A fitted model's guesses for materials that may not exist:

ML-r²SCAN+rVV10 with HSE06 band edges run on Ac2SiO5(10-1) [P21/c]/cubic Si(111) heterointerface, coincidence cell 2 finished: VBM of Ac2SiO5 relative to Si = -3.20 eV
ML-r²SCAN, quasi-harmonic to first order run on hexagonal Pt2Ge (space group P63/m) finished: r²SCAN orientation-averaged coefficient of linear thermal expansion at 300 K = 10.6 ×10⁻⁶ K⁻¹